Estimates for ideal, clean interfaces

We ran estimated r²SCAN+rVV10 on a film of ZrSi2(021) on PbBr2(001) (remark: this method failed a lab check: work of separation) and found that its ideal work of separation is 0.5 J/m².

When Pnma LaGaO3(100) on P-4m2 Ga2AsP(100) [zincblende (110)] is calculated with estimated r²SCAN+rVV10, the ideal work of separation is 1.5 J/m².

We ran estimated r²SCAN+rVV10 on Pnma TiB(101) on I4/mmm Pt2Si(100) and found that its ideal work of separation is 4.4 J/m².

When a film of TbMg(100) on Sr2TiO4(001) is calculated with estimated r²SCAN+rVV10 (remark: this method failed a lab check: work of separation), the ideal work of separation is 2.3 J/m².

We ran estimated r²SCAN+rVV10 on a film of Cu3Al(021) on WTe2(001) and found that its ideal work of separation is 0.8 J/m².

We ran estimated r²SCAN+rVV10 on a film of Sr(001) on Ta-ended Ta2N(0001) (remark: this method has passed no lab check, and failed one on pairs that react) and found that its ideal work of separation is 1.8 J/m².

We ran estimated r²SCAN+rVV10 on P-6m2 NbN(10-10) on Pnma Sb2Se3(101) (remark: this method failed a lab check: work of separation) and found that its ideal work of separation is 0.3 J/m².

When a film of ThRh3(100) on TaSb2(20-1) is calculated with estimated r²SCAN+rVV10, the ideal work of separation is 3.4 J/m².